Surrogate-model predictions

Crystal; Symmetry; Case; Functional; Remark; Result
cubic Y2O3; -; Ca-on-Y substitution immediately neighbouring substitutional Se on the O site; ML-predicted HSE06; shallow levels aren't counted; transition level for 0/-1 relative to the VBM 1.88 eV
HfZrO4; Pc; nearest-neighbor pair of an yttrium atom occupying a zirconium site and an arsenic atom occupying an oxygen site, an ordered alloy; surrogate HSE06; shallow levels aren't counted; +6/+4 charge-state transition energy above the VBM 1.22 eV
alpha-Al2O3; R-3c; F_O-Sn_Al pair; ML-estimated HSE06; shallow levels aren't counted; transition level above valence band (-2/-4) 8.02 eV
3C-SiC; -; S_C-Ta_C complex; surrogate HSE06; shallow levels aren't counted; location of ε(+2/+1) above the valence band edge 2.07 eV
monoclinic HfO2; P21/c; V_O defect directly beside Re at a site normally held by Hf; ML-estimated HSE06; shallow levels aren't counted; transition level above valence band (+3/+2) 3.02 eV
hexagonal La2O3; -; Ca replacing a La atom next to substitutional I on the O sublattice; surrogate HSE06; shallow levels aren't counted; +4/+2 level, VBM-referenced 0.64 eV
zinc-blende ZnS; -; nearest-neighbour pair of P on the S sublattice and Ti at a site normally held by Zn; ML-HSE06; shallow levels aren't counted; position of the +1/0 level above the VBM 1.98 eV
silicon; -; I_Si-N_Si pair; ML-estimated HSE06; shallow levels aren't counted; E(+2/+1) − E_VBM 0.78 eV
CuAu-I ordered InGaAs2; -; Mo_Ga substitutional defect and one Sn atom in place of a host Ga atom side by side, an ordered alloy; ML-predicted HSE06; shallow levels aren't counted; transition level above valence band (+2/+1) 0.28 eV
tetragonal GeO2; -; interstitial Na as a nearest neighbour of F substituting for O; estimated HSE06; shallow levels aren't counted; position of the +2/0 level above the VBM 3.63 eV
bixbyite Sc2O3; -; nearest-neighbour pair of Te occupying one O site and a single Sc vacancy; surrogate HSE06; shallow levels aren't counted; +1/-1 level relative to the VBM 2.48 eV
cassiterite (SnO2); -; nearest-neighbor pair of a Nb_Sn substitution and a C_O substitution; estimated HSE06; shallow levels aren't counted; transition level above valence band (+7/+5) 0.9 eV
zinc-blende GaAs; F-43m; F occupying one As site in the first coordination shell of interstitial Ni; ML-HSE06; shallow levels aren't counted; transition level above valence band (0/-2) 1.23 eV
CaF2; Fm-3m; Ga on the F sublattice with one Li atom in an interstitial position as its nearest neighbour; ML-HSE06; shallow levels aren't counted; 0/-2 level, VBM-referenced 9.26 eV
wurtzite AlN; -; one As atom in place of a host N atom directly beside substitutional Lu on the Al site; estimated HSE06; shallow levels aren't counted; transition level for +4/+3 relative to the VBM 0.24 eV
hafnon, HfSiO4; -; Al on Si's site next to Nb on Hf's site; ML-predicted HSE06; shallow levels aren't counted; transition level above valence band (+1/0) 0.28 eV